La2CePN5 (#130) by ML-r2SCAN → estimated least direct gap 1.05 eV
Sn3La2Se6 (P-3) by ML-HSE06 → estimated least direct gap 1.60 eV
BaAl2Te4 (#87) by ML-HSE06 → estimated least direct gap 2.59 eV
CaAcSbH2 (Cmcm) by ML-r2SCAN → estimated least direct gap 0.83 eV
Ni4PbSiS6 (#7) by ML-HSE06 → estimated least direct gap 1.45 eV
Ba3MoO5 (#140) by ML-HSE06 → estimated least direct gap 1.79 eV
ScBi3S6 (Aem2) by ML-HSE06 → estimated least direct gap 2.03 eV
Be15CrO16 (Cm) by ML-r2SCAN → estimated least direct gap 1.46 eV
Y4Te2SeS4 (#12) by ML-r2SCAN+rVV10 → estimated least direct gap 1.89 eV
La6NiGe2Se14 (#1) by ML-r2SCAN+rVV10 → estimated least direct gap 1.03 eV
Cs2CuRhBr6 (#164) by ML-r2SCAN+rVV10 → estimated least direct gap 0.83 eV
BaH(OH) (#129) by ML-HSE06 → estimated least direct gap 4.07 eV
CaPbFeNbO6 (#146) by ML-HSE06 → estimated least direct gap 3.26 eV
RbAcPdO3 (#12) by ML-HSE06 → estimated least direct gap 2.55 eV
K2CoGe2O6 (#12) by ML-r2SCAN → estimated least direct gap 2.12 eV
LiSc3In3(NO2)F20 (#2) by ML-HSE06 → estimated least direct gap 5.68 eV